Machine-learning estimates for possibly hypothetical materials (not simulated directly)

When Sc4ZnC2 (space group Cmcm) is calculated with ML-DFT-r2SCAN, the room-temperature resistivity is 75 μΩ cm.
When a neutral germanium-site vacancy in lutetium germanide (Lu5Ge3) (space group P6_3/mcm) (Ge-rich limit) is calculated with ML-DFT-r2SCAN, the energy of formation is 3.8 eV.
When the LaSc0.25Al0.75O3/lead metastannate interface on LaAlO3(001) is calculated with an ML model of a dielectric-dependent hybrid with spin–orbit coupling (remark: this method failed a lab check), the ΔE_c (PbSnO3 relative to LaAl0.75Sc0.25O3) is -2.1 eV.
When amorphous Si13Se13Te74 is calculated with ML-r2SCAN+rVV10 (remark: a learned potential made the glass), the Young modulus is 17 GPa.
When Pt alloyed with I (T = 700 K) is calculated with ML-DFT-r2SCAN, the intergranular segregation free energy is -1.0 eV.
We ran ML-r2SCAN+rVV10 on a (01-12)-oriented surface of cobalt tantalum fluoride (CoTaF6) (space group R-3) and found that its ionisation energy is 5.2 eV.
We ran ML-DFT-r2SCAN on Hf5Si3 deposited on silicon(100), with segregated P and found that its interfacial energy is 0.8 J m⁻².
When the titanium diselenide/1L arsenene junction is calculated with ML-r2SCAN+rVV10 with HSE06 band edges (remark: this method failed a lab check), the barrier height Φ_Bn is 1.7 eV.
We ran ML-DFT-HSE06 on a cesium dopant on a barium site in BaGaBO3F2 (space group P6_3/m) (remark: further charges may be stable) and found that its transition level ε(0/-) measured from the VBM is 0.7 eV.
We ran an ML model of the study of a defect (r2SCAN+rVV10, against HSE06's band edges) on an interstitial nitrogen atom in strontium palladium arsenide (Sr3PdAs2) (space group Pnma) (remark: further charges may be stable) and found that its mid-gap defect formation energy in the most favourable chemical-potential limit is 1.4 eV.
We ran ML-DFT-r2SCAN on S2Ge(103) (space group P4_2/ncm) and found that its γ_surf is 0.2 J m⁻².
When tin tungsten oxide (SnWO3) (space group P4/nmm) is calculated with ML-DFT-r2SCAN, the bulk modulus is 91 GPa.
When the GaSb0.75As0.25/Al0.3125Ga0.6875As0.625Sb0.375 interface on InP(001) is calculated with ML-HSE06 with spin–orbit coupling (remark: this method failed a lab check), the ΔE_c (Al0.3125Ga0.6875As0.625Sb0.375 relative to GaAs0.25Sb0.75) is 0.0 eV.
When Mn2TeO4 (space group C2/m) (evaluated at temperature T = 300 K) is calculated with ML-r2SCAN+U, the monoisotopic lattice thermal conductivity is 4 W/m·K.
When a bromine dopant on a sulfur site in Cu2La2O2TeS (space group P4mm) (defect formation energy minimized over growth conditions) is calculated with ML-r2SCAN with HSE06 band edges (remark: further charges may be stable), the formation energy for E_F in the middle of the band gap is 1.6 eV.
When Nb12ZnIn3 (space group Pmmm) is calculated with ML-DFT-r2SCAN, the plasma frequency is 3.1 eV.
We ran ML-DFT-HSE06 on SiO2–La2O3–Y2O3 glass (75.8 mol% SiO2, 22.4 mol% La2O3, 1.9 mol% Y2O3) (remark: a learned potential made the glass) and found that its estimated E_gap (incl. tail states) is 5.8 eV.
When a phosphorus-site vacancy in Ba2NbO9P2F (space group P2_1) is calculated with ML-r2SCAN with HSE06 band edges (remark: further charges may be stable), the transition level ε(+/0) measured from the VBM is 1.8 eV.
When Si25Te15Se60 glass (at.%) is calculated with ML-r2SCAN+D3 (remark: a learned potential made the glass), the formation energy per atom is -0.3 eV/atom.
When C16H18ClNO2 (space group P2_1) is calculated with ML-r2SCAN+rVV10 (remark: without LO-TO splitting), the highest Γ-point phonon frequency is 3213 cm⁻¹.
When amorphous S73Al27 oxynitride with 12% N is calculated with ML-r2SCAN with HSE06's shift (remark: a learned potential made the glass; this method failed a lab check), the estimated Tauc band gap is 5.8 eV.
We ran ML-DFT-r2SCAN on strontium samarium oxide (Sr3Sm4O9) (space group R3) and found that its electronic part of the relative permittivity at the r²SCAN level is 3.8.
When Ge12Si28Se28S32 glass (at.%) is calculated with ML-r2SCAN+rVV10 (remark: a learned potential made the glass), the Young modulus is 17 GPa.
We ran ML-GW (G0W0 from r2SCAN) on lanthanum gallium oxide (LaGa31O48) (space group P1) and found that its estimated bandgap is 4.7 eV.